Surrogate-model predictions (not simulated directly)

According to ML-r²SCAN, As3Au6Rh3Sb2Te4 (P-4) has a shear modulus of 28.3 GPa.